# Approximate values from a learned model

ML-r2SCAN+rVV10 gives a-Y$_{2}$O$_{3}$-TiO$_{2}$ (molar ratio 60:40) (remark: a learned potential made the glass) a gravimetric density of 4.91 g/cm³.

ML-r2SCAN+rVV10 gives amorphous Si72Cu22Al6 oxynitride with 11% N (remark: a learned potential made the glass) a gravimetric density of 2.79 g/cm³.